compound  space group  system  theory  remark  result
La4O4STe  Immm, no. 71  -  ML-r2SCAN and r2SCAN+rVV10  -  static permittivity 19.2
AlCrSiO6  Cc  -  ML-r2SCAN+U  -  hole mass 3.8 m_e
Os(0001) deposited on Hf-terminated SrHfO3(010) (orthorhombic perovskite type)  -  -  ML-r2SCAN+rVV10 with HSE06 band edges  -  electron barrier 2.73 eV
BiLi6Nb2  Pnma, no. 62  neutral lithium vacancy defect, Li-rich chemical potentials  ML-r²SCAN  -  defect formation energy 0.68 eV
NbNi6Ti  P4/mmm, no. 123  -  ML-r²SCAN  -  plasma frequency 3.16 eV
C4H3N3  Pc  -  ML-r²SCAN  without LO-TO splitting  top optical phonon 3351 cm⁻¹
ZnSe(111)B [F-43m]/BiVO4(010) [C2/c]  -  -  ML-r2SCAN+rVV10  this method failed a lab check  work of separation 0.69 J/m²
BiCa2Sb5Sr6  Pm, no. 6  -  ML-r2SCAN+rVV10  -  energy of formation -1.24 eV per atom
Re4SeTe7  C2/m, no. 12  zinc incorporated on the rhenium sublattice, growth conditions giving the lowest defect formation energy  ML-r2SCAN+rVV10 with HSE06 band edges  further charges may be stable  formation energy with Fermi level in mid gap 2.02 eV
Ti7C6Te  R3m  -  ML-r²SCAN  -  estimated band gap 0.00 eV
two-layer HfTe3 slab  -  -  ML-r2SCAN+rVV10  this method failed a lab check  work of separation 0.381 J/m²
MgRb2Sn  P-43m, no. 215  tin vacancy defect  ML-HSE  further charges may be stable  transition level above valence band (+1/0) 0.55 eV
Ag3MgPd4  I4/mmm, no. 139  (301) facet  ML-r²SCAN  -  surface energy 1.27 J/m²
Co2Ni2Pd2N3  P4/mnc  (101) surface  ML-r²SCAN  -  work function 4.80 eV
Mn3U  P63/mmc, no. 194  (0001) facet  ML-r²SCAN  -  work function 3.73 eV
Ge2In2Sr  I4/mmm, no. 139  -  ML-r²SCAN  -  estimated band gap 0.00 eV
C2/m CuAl(001) on P63mc ZnO(10-10)  -  -  ML-r2SCAN+rVV10  this method failed a lab check  work of separation 2.05 J/m²
amorphous Si64Y29Al7 oxynitride with 26% N  -  -  ML-r2SCAN+rVV10  a learned potential made the glass  density 3.51 g/cm³
BaPb4Zr5O15  Cm  -  ML-r²SCAN  -  estimated band gap 3.49 eV
Ru(0001) on PdCoO2(01−11) (delafossite structure)  -  -  ML-r2SCAN+rVV10  this method failed a lab check  work of separation 2.91 J/m²
Ba2HfOS3  Immm, no. 71  -  ML-r²SCAN  -  energy of formation -2.60 eV per atom
C20H12Cl4As2  P21/c, no. 14  -  ML-r2SCAN+rVV10  -  mean electron mass 3.5 electron masses
P-1 HfZrO4(001) [baddeleyite (001)] on C2/c SnNb2O6(11-1), fit 2  -  -  ML-r2SCAN+rVV10  this method failed a lab check  work of separation 1.37 J/m²
Gd4O12Zr3  P1, no. 1  -  ML-r2SCAN+D4  -  shear modulus 73 GPa